Learned estimates of DFT results for real and hypothetical materials (not simulated directly):

ML-DFT-r2SCAN run on monoclinic LiCoSe₂ (C2/c) finished: electron effective mass = 0.75 electron masses
ML-r2SCAN with HSE06 band edges run on monoclinic LuHfPt₂SnBi (P2₁), interstitial Co atom, in the growth that favours it most (remark: further charges may be stable) finished: formation energy with Fermi level in mid gap = 2.34 eV
ML-r2SCAN+rVV10 run on IrO₂ (100) [P4₂/mnm] on a Ca₄Bi₂O (001) [I4/mmm] substrate, fit 2 (remark: this method failed a lab check) finished: work of separation = 2.08 J/m²
ML-r2SCAN+U+rVV10 run on Tl3W2Br9 (P63/mmc) finished: formation energy = -0.78 eV per atom
ML-DFT-r2SCAN run on Mg4Cu4Sn3Ge (P-43m) finished: shear modulus = 38.8 GPa
ML-r2SCAN+rVV10 with HSE06 band edges run on zircon-type ZrSiO₄ (100)/Pt (001) interface finished: electron barrier = 2.76 eV
ML-DFT-r2SCAN run on SbY on a-HfO₂ (remark: a learned potential made the glass) finished: unrelaxed work of separation = 1.96 J/m²
ML-DFT-r2SCAN run on fcc Zn, single yttrium impurity atom finished: heat of solution from its element = -0.67 eV
ML-DFT-r2SCAN run on monoclinic Yb₄Co₃Cu₂Sn₆ (C2/m), pair of Sn_Co and Co_Sn antisite defects, charge: 0 finished: energy to exchange two nearby atoms = 1.39 eV
ML-r2SCAN+U run on triclinic K₂FeGeSi₂O₉ (P-1) (remark: without LO-TO splitting) finished: highest zone-center phonon = 1008 cm⁻¹
ML-r2SCAN+rVV10 run on bilayer GaSiTe (remark: this method failed a lab check) finished: work of separation = 0.255 J/m²
ML-r2SCAN with HSE06's shift run on amorphous Si₀.₅K₀.₂₇B₀.₂₃O₁.₄₈ (remark: a learned potential made the glass; this method failed a lab check) finished: estimated Tauc gap = 6.54 eV
ML-r2SCAN+rVV10 run on orthorhombic K₂VSe₃(1 3 0) surface (Cmcm) finished: ionization energy = 3.99 eV
ML-DFT-r2SCAN run on amorphous Co61Ge21N18 (remark: a learned potential made the glass; the modulus is about 15% above a fully relaxed glass's) finished: Young's modulus = 132 GPa
ML-DFT-r2SCAN run on tetragonal HfZrAl₁₀Pt₂ (P4/mmm) finished: plasma frequency = 4.48 eV
ML-r2SCAN+rVV10 run on rhombohedral SrTe₄PdRuAu₂ (R-3m) finished: bulk modulus = 66 GPa
ML-r2SCAN+rVV10 run on amorphous Sr₀.₅₇Ta₀.₄₃O₁.₆₄₅ (remark: a learned potential made the glass) finished: formation energy = -3.25 eV/atom
ML-r2SCAN+rVV10 with HSE06 band edges run on monoclinic ZrS₃ (P2₁/m), S vacancy defect, in the growth that favours it most (remark: further charges may be stable) finished: formation energy with Fermi level in mid gap = 0.30 eV
ML-DFT-r2SCAN run on monoclinic Na₃Zr₃ScCr (Pm) finished: estimated band gap = 0.00 eV
ML-DFT-r2SCAN run on hexagonal Laves phase ScOs₂(10-10) surface finished: work function = 3.65 eV
ML-r2SCAN with HSE06 band edges run on monoclinic ErMoS₄Cl (C2/m), S-on-Cl antisite defect (remark: further charges may be stable; 4f levels left out) finished: transition level above valence band (0/-1) = 1.23 eV
an ML model of a dielectric-dependent hybrid + SOC run on junction between NaNbO₃ and LaIn₀.₅Al₀.₅O₃ on a (001) CaGeO₃ substrate (remark: this method failed a lab check) finished: electron barrier from the first layer into the second = 2.98 eV
ML-DFT-r2SCAN run on orthorhombic ZnCrO(AsO₄) (Pnma) finished: electron effective mass = 1.01 electron masses
ML-r2SCAN+rVV10 run on Ti₅Al₂C₃ (0001) [R-3m] on a BaAgP (0001) [P6₃/mmc] substrate (remark: this method failed a lab check) finished: work of separation = 0.89 J/m²